Learned estimates of DFT results for known or invented materials (not calculations).

Task: estimate the ML-r2SCAN result for the ScIr2/AlSb(001) interface.
Answer: interfacial energy σ 0.37 J/m2

Task: estimate the ML-r2SCAN result for the NiSi2/CdS(0001) interface.
Answer: interfacial energy σ 0.79 J/m2

Q: What does ML-r2SCAN give for the Pt3Pb/CdZnTe2(001) interface?
A: The interfacial energy σ is 0.23 J/m2.

Task: estimate the ML-r2SCAN result for the BePd/Si(111) interface, with Mg segregated at the interface.
Answer: interfacial energy σ 0.34 J/m2

Q: What does ML-r2SCAN give for the ScCu/CdTe(001) interface?
A: The interfacial energy σ is -0.49 J/m2.

Q: What does ML-r2SCAN give for the TiAl2/Si(110) interface?
A: The interfacial energy σ is 0.88 J/m2.

Q: What does ML-r2SCAN give for the ScIn3/AlGaN2(10-10) interface?
A: The interfacial energy σ is 0.38 J/m2.

Task: estimate the ML-r2SCAN result for the YGa2/SiGe(110) interface.
Answer: interfacial energy σ 0.55 J/m2

Task: estimate the ML-r2SCAN result for the CuGa2/diamond(110) interface.
Answer: interfacial energy σ 3.70 J/m2

Task: estimate the ML-r2SCAN result for the AuPb2/CdSe(0001) interface.
Answer: interfacial energy σ 0.24 J/m2

Task: estimate the ML-r2SCAN result for the MnSi/AlGaN2(0001) interface.
Answer: interfacial energy σ 2.45 J/m2

Task: estimate the ML-r2SCAN result for the Ti2Ga/Si(110) interface, with Ge segregated at the interface.
Answer: interfacial energy σ 0.30 J/m2